Values estimated by a neural network for materials that may not exist (not simulated directly)

According to ML-r2SCAN+rVV10, monoclinic Pd5Se4 (No. 14) has an estimated band gap of 0.0 eV. According to ML-DFT-r2SCAN, melt-quenched amorphous Ge0.06Si0.21Te0.73 (remark: a learned potential made the glass) has a static dielectric constant of 15.